Estimates, from a fitted model

For each compound: ML-estimated forbidden gap [eV]; ML-estimated Debye temperature [kelvin]
Nb₂Rb₃PTe₁₁ is 0.84 134
SnIn₂Na₂O₆ is 3.41 406
Ir₀.₅₈Rh₀.₀₇₂Ni₀.₂₈₈Se₂ is 0.55 238
In₀.₆Ga₁.₄O₃ is 3.99 498
CuK₂Cl₄ is 1.91 189
Hg₀.₇₆Ge₀.₂₄Se is 0.99 145
Mg₀.₈₆Ni₀.₁₄O is 4.70 872
Re₃LaH₆O₁₅ is 3.76 264
Li₀.₇₁Ag₀.₂₉InSe₂ is 1.85 204
KPr₀.₇₅Gd₀.₂₅O₂ is 4.62 348
Ga₀.₂Se₀.₈ is 1.71 177
SrTeSe₂O₈ is 3.72 267
Ta₃CsBa₂O₁₀ is 3.62 341
VAg₃Te₄ is 0.61 129
Sr1.8Cd0.2FeRhO6 is 0.56 413
HfCsNO is 2.92 229